Surrogate-model predictions

We ran estimated r²SCAN+rVV10 on P6_3/mcm Mn5Ge3 (10-10) on Fd-3m Bi2Ru2O7 (110) and found that its work of separation is 2.66 J/m².
When Pm-3m TmIn3(111) on Pm-3m LuPd(111) is calculated with estimated r²SCAN+rVV10, the work of separation is 2.34 J/m².
When P4_2/mnm RuO2 (100) on R-3c LaCuO3 (10-14) is calculated with estimated r²SCAN+rVV10, the work of separation is 2.45 J/m².
When Pm-3m PrB6 (111) on P6_3/mmc WSe2 (0001) is calculated with estimated r²SCAN+rVV10 (remark: this method failed a lab check: work of separation), the work of separation is 0.42 J/m².